Properties predicted by machine learning for possibly hypothetical materials (not first-principles results)

| Compound | Symmetry | Method | Result |
|---|---|---|---|
| Y4Pd3 | R-3m | ML-r2SCAN meta-GGA | ε2 at 1 eV excluding the intraband (Drude) term 29.1 |
| Nb3As2Te2 | Fmmm | ML-r2SCAN meta-GGA | ε2 at 3 eV excluding the intraband (Drude) term 13.9 |